# Machine-learning estimates for materials that may not exist

According to ML-r²SCAN, Cd₁₂Zn₃Ga (P321) has a square root of the mean-square Fermi velocity of 11 ×10⁵ m/s.
At the ML-r²SCAN level, CaSO₃ (P2₁/m) (T = 300 K) shows a percent of heat-carrying phonon scattering due to four-phonon processes of 18.
At the ML-r²SCAN level, Al₂Cu₂Ni₂W₃ (Immm) shows a DOS(E_F) of 0.46 per eV per atom.
At the ML-r2SCAN with spin–orbit coupling level, Zn₂CaWO₆ (Fm3̄m) shows a CB spin splitting of 0 meV.
At the ML-r²SCAN level, V₃Mg₂Cu₃ (Immm) shows an imaginary permittivity ε″ at 633 nm of 24.
At the ML-r2SCAN+U level, Ca₂MnHfO₆ (P2₁/c) shows an electron m* (∥ c) of 1.1 m0.
At the ML-r2SCAN+U level, NiMn₂(VO₄)₂ (P1̄) (T = 300 K) shows a κ_ph of 5 W/m-K.
According to ML-r²SCAN, CeRh₃W₂O₁₀ (P1̄) has a DOS(E_F) of 0.27 per eV per atom.